Surrogate-model predictions

diamond-cubic C in #227, diffusion of the Nb_C-Vac_C complex, charge state 0
functional: ML-r²SCAN
migration barrier: 9.29 eV

m-O2Zr, vacancy-tin pair (Vac_O–Sn_Zr)
functional: ML-HSE
remark: shallow levels aren't counted
transition level ε(0/2+) measured from the VBM: 3.06 eV

CuAu-I ordered InGaAs2 in P-4m2, Li on In's site next to Zr on In's site, an ordered alloy
functional: surrogate HSE
pairing energy for neutral defects (isolated defects minus complex): 1 eV

4H-CSi, oxygen-arsenic pair (O_i–As_C)
functional: ML-HSE
pairing energy for n-type limit, EF = Ec (isolated defects minus complex): 0.93 eV

MgO, lithium-carbon pair (Li_Mg–C_O)
functional: ML-estimated HSE
pairing energy for C_O^{••} + Li_Mg′ ⇌ (C_O-Li_Mg)^{•} (isolated defects minus complex): 1.73 eV

tetragonal O4SiZr in #141, vacancy-carbon pair (Vac_Zr–C_O)
functional: ML-predicted HSE
remark: shallow levels aren't counted
transition level ε(3-/2-) measured from the VBM: 4.62 eV

GaN, nitrogen-cadmium pair (N_i–Cd_Ga)
functional: surrogate HSE
pairing energy for n-type limit, EF = Ec (isolated defects minus complex): -0.42 eV

cubic CeO2, hafnium-aluminum pair (Hf_Ce–Al_Ce)
functional: ML-HSE
remark: shallow levels aren't counted
transition level ε(-/+) measured from the VBM: 0.97 eV

AlN, sodium-boron pair (Na_Al–B_Al)
functional: ML-predicted HSE
pairing energy for B_Al^{×} + Na_Al′ ⇌ (B_Al-Na_Al)′ (isolated defects minus complex): 0.82 eV

monoclinic HfO2, complex formed by an interstitial vanadium atom and an interstitial nitrogen atom
functional: surrogate HSE
pairing energy for neutral defects (isolated defects minus complex): 3.39 eV

InP, gallium-gallium pair (Ga_P–Ga_P)
functional: estimated HSE
remark: shallow levels aren't counted
transition level ε(0/2+) measured from the VBM: 0.62 eV

bixbyite In2O3 in Ia-3, interstitial Ni next to interstitial O
functional: surrogate HSE
pairing energy for EF = Ev + Eg/2 (isolated defects minus complex): 0.33 eV